{"compound": "Er2Pt–Ge(111) interface", "method": "ML-DFT-r2SCAN", "interfacial energy σ [J m⁻²]": -0.5}
{"compound": "Ta5Si3–InGaP2(110) interface", "method": "ML-DFT-r2SCAN", "interfacial energy σ [J m⁻²]": 1.2}
{"compound": "Zn–diamond(111) interface", "method": "ML-DFT-r2SCAN", "interfacial energy σ [J m⁻²]": 3.3}
{"compound": "Pt2Ge–Cd2SeTe(110) interface", "method": "ML-DFT-r2SCAN", "interfacial energy σ [J m⁻²]": 0.7}
{"compound": "EuSi2–InAlP2(001) interface", "method": "ML-DFT-r2SCAN", "interfacial energy σ [J m⁻²]": -0.3}
{"compound": "Ti3Ga–SiGe(001) interface", "method": "ML-DFT-r2SCAN", "interfacial energy σ [J m⁻²]": 0.1}
{"compound": "TaGe2–InP(001) interface", "method": "ML-DFT-r2SCAN", "interfacial energy σ [J m⁻²]": 1.1}
{"compound": "Zr3Ga2–AlP(001) interface", "method": "ML-DFT-r2SCAN", "interfacial energy σ [J m⁻²]": 0.0}
{"compound": "PdBi2–ZnO(10-10) interface", "method": "ML-DFT-r2SCAN", "interfacial energy σ [J m⁻²]": 1.0}
{"compound": "YIr–InAlP2(110) interface", "method": "ML-DFT-r2SCAN", "interfacial energy σ [J m⁻²]": -0.4}
{"compound": "Er3Si5 on ZnSe(001)", "method": "ML-DFT-r2SCAN", "interfacial energy σ [J m⁻²]": -0.6}
{"compound": "Mn5Si3–AlGaN2(000-1) interface", "method": "ML-DFT-r2SCAN", "interfacial energy σ [J m⁻²]": 3.1}
{"compound": "VCoSi–α-Ga2O3(0001) interface", "method": "ML-DFT-r2SCAN", "interfacial energy σ [J m⁻²]": 0.6}
{"compound": "Ti2AlC–ZnS(001) interface", "method": "ML-DFT-r2SCAN", "interfacial energy σ [J m⁻²]": -0.9}
{"compound": "Ca2In–AlGaAs2(110) interface", "method": "ML-DFT-r2SCAN", "interfacial energy σ [J m⁻²]": -0.9}
{"compound": "HfAl3–β-Ga2O3(-201) interface", "method": "ML-DFT-r2SCAN", "interfacial energy σ [J m⁻²]": -2.8}